Estimates, from a fitted model

# ML-estimated formation enthalpy [eV/atom]
Sr₇Pd₃ is -0.40
ZrGe is -0.9
Er₄Al₃ is -0.45
KTaCl₆ is -1.7
GdRu₆ is -0.01
Na2TiO3 is -2.7
HfAs₂ is -0.9
LaSiNi₄ is -0.53
Hf₄MnNbSi₈Ni₆ is -0.77
FeGa₂ is -0.16
ZrBr₄ is -1.6
FeIn₂O₄ is -1.8
Hf₆C₅ is -1.1
Yb₃Rh₁₁ (No. 71) is -0.40
V₂Cu₈GeO₁₁ is -1.3
LuHO₂ is -2.9
SbAlF₈ is -2.8
Sr₆.₀₂Pt₆.₉₈ is -0.80
ErB3O6 is -3.1
In2P is -0.19
K15Pb4 is -0.20
NdFe₂BrO₄ is -2.3
Cs₃AuO₃ is -1.2
Rb₂W₂O₅ is -2.1
Na₃MoN₃ is -0.47
Sn₀.₉₉Bi₀.₀₁O₂ is -2.0
WO is -1.1
KZnN is -0.19
F3Sn (R-3c) is -2.5
Zr₄N₅ is -1.8
Pb₀.₅₅₂Ba₀.₁₉₁₁Ca₀.₀₈₁₉Sr₀.₁₇₅F₂ is -3.2
GeAg3 is 0.03